Estimates, from a fitted model

# ML-estimated optical dielectric constant; ML-estimated modulus of rigidity [GPa]
zinc-blende copper(I) fluoride = 3.46, 13.2
CoRhO₃ (R3̄) = 8.8, 69
Hf₀.₉Y₀.₁O₁.₉ = 4.39, 94
Tl2Zn3Se4 = 7.5, 17.2
Li₃DyAs₂ = 9.8, 46.5
Al₀.₆₄In₀.₀₀₉₁La₀.₁₂₀₉Ga₀.₂₃N = 4.82, 97
NdSiO₃ = 3.75, 62
K₀.₈₅Na₀.₁₅F = 1.85, 17.5
CdSe4As2 = 9.9, 14.1
Ta2ScS5 = 13.3, 51
Na₀.₈Tl₀.₂NiO₂ (C2/m) = 5.6, 53
CsGaF4 = 2.08, 19.3
Pd₂O(PO₄)₂ = 4.83, 34.8
AgBi(SeO4)2 = 4.12, 24.8
Pb₀.₇₉Sn₀.₂₁Se = 25.8, 26.2
AlGaSb₂ = 11.8, 31.8
Nd₂CoO₄ = 4.75, 66
Sr4LiNb4V3O22 = 4.19, 41.8
Cu₀.₂ZnP₁.₉B₀.₁ (I4₁22) = 10.8, 48.3
CdCo₂Te₄ = 17.1, 27.0
Al0.12Ga0.38In0.5P0.95As0.05 = 9.0, 40.7
Sr₂Mg₂Fe₁₂O₂₂ = 4.83, 57
CoH4(BrO)2 = 3.14, 12.1
Zn₂Ge = 17.8, 36.2